Machine-learning estimates, not calculations

Calculations on a tetragonal Ba₂SnO₄(001)/monoclinic As₂Se₃(010) stack with surrogate r2SCAN+rVV10 yield a work of separation of 0.44 J/m².
With surrogate r2SCAN+rVV10, we obtain for a tetragonal W₂B(001)/fcc Rh(110) stack a work of separation of 5.88 J/m².
Calculations on a hexagonal Co(101̄0)/rhombohedral Sr₂NBr(101̄4) stack with surrogate r2SCAN+rVV10 (remark: this method failed a lab check: work of separation) yield a work of separation of 1.59 J/m².
Calculations on a cubic FeRh(110)/orthorhombic SiSe₂(110) stack with surrogate r2SCAN+rVV10 (remark: this method failed a lab check: work of separation) yield a work of separation of 0.61 J/m².
With surrogate r2SCAN+rVV10, we obtain for a monoclinic Ta₆S(100)/trigonal SiO₂(101̄0) stack (remark: this method failed a lab check: work of separation) a work of separation of 3.03 J/m².
With surrogate r2SCAN+rVV10, we obtain for P63mc KSnAs(10-10) on P4/nmm BiOI(001) a work of separation of 0.39 J/m².
Calculations on a tetragonal CoPt(001)/cubic ZrB₁₂(100) stack with surrogate r2SCAN+rVV10 yield a work of separation of 5.12 J/m².
Calculations on a monoclinic Ag₂SiS₃(001)/half-Heusler YPtSb(100) stack with surrogate r2SCAN+rVV10 yield a work of separation of 1.29 J/m².
With surrogate r2SCAN+rVV10, we obtain for a hexagonal Zr₅Ge₃(0001)/hexagonal TaSi₂(0001) stack a work of separation of 3.59 J/m².
Calculations on a cubic ZrC(100)/orthorhombic HfSi₂(010) stack with surrogate r2SCAN+rVV10 yield a work of separation of 2.83 J/m².
Calculations on a fcc Cu(110)/rhombohedral KPrS₂(101̄4) stack with surrogate r2SCAN+rVV10 (remark: this method failed a lab check: work of separation) yield a work of separation of 0.99 J/m².
With surrogate r2SCAN+rVV10, we obtain for Pm-3n V3Sb(111) on P6/mmm YGa2(0001) a work of separation of 3.75 J/m².